Estimates, from a fitted model

# ML-estimated Youngs modulus [GPa]; ML-estimated linear coefficient of thermal expansion [10⁻⁶/K]; ML-estimated shear modulus G [GPa]
C₂DySn₂ = 110 10 43.3
Eu₂O₂₁Pr₂Si₆Yb₂ = 159 4.5 58
C₃Cr₁₂K₂S₁₃ = 79 18 32.6
Mg₀.₉₇Fe₀.₀₃B₂ = 275 7.1 119
Ba₃ClHO₃ = 55 17 21.1
Ni3.66Ge0.34Cl0.95 (I4/mcm) = 131 15 48.4
B2SiZr5 (I4/mcm) = 216 8 87
O₁₂Sc₅Si₃ = 203 7.1 76
V0.82Mn0.18 = 147 9 58
NNbOTi = 319 8 124
GdV₂ = 66 7.8 26.4
Ti₀.₉In₀.₁ (#194) = 128 10 48.2
BiFeMn₄O₇ (#194) = 122 10 46.7
NbRu3 = 353 9 136
Ca₄CrRh₂ = 48.9 18 19.1
C₉Sc₈Sn₃Zr₆ = 232 8 98
Nb₀.₇V₀.₃C = 483 7.9 207
TiVClN (Fm-3m) = 159 13 63
YClO4 = 62 25 23.4
Mo₂Si = 329 7.5 126
Ge₂Nd₂O₇ = 148 8 56
ErFe2CTi = 184 9 71
C5Ni4Pt = 227 10 89
Pd₀.₇₅Pt₀.₂₅ = 156 11 56